# Properties predicted by machine learning for real and hypothetical materials

1. MgZr(SO4)3 (space group P321, trigonal): ML-r2SCAN hole mass 12 m_e